Surrogate-model predictions.

* hexagonal Mg3(BO3)As [P6_3/mmc, hexagonal]: ML-DFT-r2SCAN predicted gap slope with log volume -5.15 eV
* tetragonal Ag2AlSbTe4 [I-4, tetragonal]: ML-r2SCAN+rVV10 predicted gap slope with log volume 1.62 eV
* monoclinic Rb2GeB4O9 [P2_1, monoclinic]: ML-DFT-r2SCAN predicted gap slope with log volume -3.58 eV
* Cu4HfO4 [P21/c]: ML-DFT-r2SCAN predicted gap slope with log volume -1.32 eV
* orthorhombic WSbO5 [P2_12_12_1, orthorhombic]: ML-r2SCAN+U predicted gap slope with log volume -0.63 eV
* monoclinic PrMoBO6 [P2_1/c, monoclinic]: ML-DFT-r2SCAN (remark: 4f levels left out) predicted gap slope with log volume 1.87 eV
* tetragonal cerium oxyselenide [I4/mmm, tetragonal]: ML-DFT-r2SCAN predicted gap slope with log volume 4.08 eV
* NaSrZrF7 [Pnma]: ML-DFT-r2SCAN predicted gap slope with log volume -0.77 eV
* rhombohedral ordered CsCd0.25Mg0.75F3 [R-3m, rhombohedral]: ML-DFT-r2SCAN predicted gap slope with log volume -4.89 eV
* C9H6N2O [P-1]: ML-r2SCAN+rVV10 predicted gap slope with log volume 1.29 eV
* hexagonal sulfur trioxide [P6_3/m, hexagonal]: ML-DFT-r2SCAN predicted gap slope with log volume -0.35 eV
* tetragonal strontium copper fluoride (SrCu2F12) [P-4m2, tetragonal]: ML-r2SCAN+rVV10 predicted gap slope with log volume 1.67 eV